Predictions of a model fitted to DFT (not first-principles results)

* NaCl-type GdS, (111)-oriented surface: ML-r2SCAN energy of hydrogen adsorption with the regularized-restored SCAN (r²SCAN) functional -0.9 eV
* cubic CdS(110) covered by Cr5B3(101): ML-r²SCAN+rVV10 (remark: this method failed a lab check) work of interfacial separation 2.2 J/m2
* single-layer HfSe2/Au(111) interface: ML-r²SCAN+rVV10 unrelaxed separation energy per unit area 0.6 J/m2
* orthorhombic Co3Fe2Er (Cmmm): ML-r2SCAN G 63 GPa
* rhombohedral CrY3O6 (R-3), (21-31)-oriented surface: ML-r2SCAN energy of hydrogen adsorption with the regularized-restored SCAN (r²SCAN) functional -0.8 eV
* monoclinic Nd2Tb4O10 (C2/c), temperature: 300: ML-r²SCAN+D4 directionally averaged lattice thermal conductivity κl at 300 K for a monoisotopic composition (Peierls–Boltzmann equation, r2SCAN) 3.2 W m-1 K-1
* amorphous Ge43Sb35Hf22 oxide: ML-r²SCAN+rVV10 (remark: a learned potential made the glass) Young's modulus (Y) 75 GPa
* LaSn3/GaP(100) Schottky contact: ML-r2SCAN specific interfacial energy 0.3 J/m2
* trigonal GdCrO3 (P-3c1): ML-HSE06 predicted bandgap 4.6 eV
* melt-quenched amorphous Hf0.51Si0.33La0.16O0.188N1.155: ML-r²SCAN+rVV10 (remark: a learned potential made the glass) density 7.5 g/cm3
* triclinic OsC6N4H8Cl4 (P-1): ML-r²SCAN+rVV10 predicted bandgap 1.1 eV
* HfN/Si(100) Schottky contact: ML-r2SCAN specific interfacial energy 1.4 J/m2
* cubic GaAs (F-43m), O_As: ML-HSE06 (remark: further charges may be stable) (0/+1) CTL above the VBM 0.7 eV
* La3As4 (P2/c), (110) surface: ML-r²SCAN+rVV10 electron work function 3.7 eV
* a-W66Cr11B23 (at.%): ML-r2SCAN (remark: a learned potential made the glass) density 16.1 g/cm3
* triclinic Zn2Al3Mg3B3O14 (P-1), Cl_O: ML-HSE06 (remark: further charges may be stable) (0/+1) CTL above the VBM 5.7 eV